Machine-learning estimates for possibly hypothetical materials (not first-principles results)

ML-r²SCAN+rVV10 gives a-Zn-Sr-O-N (cation ratio Zn:Sr = 59:41, N/(N+O) = 0.2) (remark: a learned potential made the glass) a tensile modulus of 68 GPa. ML-r²SCAN with hybrid band edges gives a-Pr0.9Y0.1O1.5 deposited on 4H-SiC (remark: a learned potential made the glass; this method failed a lab check; 4f levels left out) a conduction band offset E_c(insulator) − E_c(semiconductor) of -0.24 eV.